Surrogate-model predictions

surrogate r²SCAN+rVV10 run on Zn(0001)/YMg(100) finished: interfacial work of separation = 2.32 J m⁻²
surrogate r²SCAN+rVV10 run on Mo2GaC(0001)/B6O(10-11) (remark: this method failed a lab check: work of separation) finished: interfacial work of separation = 4.22 J m⁻²
surrogate r²SCAN+rVV10 run on TiC(100)/CoSi(110) finished: interfacial work of separation = 2.61 J m⁻²
surrogate r²SCAN+rVV10 run on Fm-3m Al(100) on Cmcm TiSi2(001) finished: interfacial work of separation = 2.36 J m⁻²
surrogate r²SCAN+rVV10 run on CsAu(110)/ZnSnAs2(110) finished: interfacial work of separation = 0.68 J m⁻²
surrogate r²SCAN+rVV10 run on Ni3Sn4(100)/Nb(110) finished: interfacial work of separation = 3.29 J m⁻²
surrogate r²SCAN+rVV10 run on tetragonal MoO2(101)/LaRh2(111) finished: interfacial work of separation = 2.78 J m⁻²
surrogate r²SCAN+rVV10 run on Ge(110)/BaPdS2(010) finished: interfacial work of separation = 0.69 J m⁻²